ML estimates for known or invented materials.

Pm-3m TlCl(110) on P42/mnm Bi2MgO6(100) was studied in ML-r²SCAN+rVV10 with HSE06 band edges, where its valence offset (film less substrate) equals 1.3 eV. the molybdenum trioxide (100) (Pnma)/yttrium orthovanadate (010) (C2/c) interface was studied in ML-r²SCAN+rVV10 with HSE06 band edges, where its valence offset (film less substrate) equals -1.5 eV.